Estimated by a model fitted to DFT

tetragonal NbPd3(112)/MAX-phase V2GaC(10-10) interface; ML-r²SCAN+rVV10; work of separation 2.6 J/m²
Mo2N(100)–Fe(110) interface; ML-r²SCAN+rVV10 (remark: this method has passed no lab check, and failed one on pairs that react); work of separation 4.05 J/m²